# ML estimates

We ran ML-r2SCAN meta-GGA on Zr6CN5 (C2/m) and found that its wavelength at the reflectance minimum is 413 nm. When VRu3 (Pm-3m) is calculated with ML-r2SCAN meta-GGA, the imaginary dielectric function ε2(633 nm) is 45.